Estimates for ideal, clean interfaces

surrogate r2SCAN+rVV10 predicts that HoS (100) [Fm-3m]/NbB2 (11-20) [P6/mmm] has a work of separation of 2 J/m².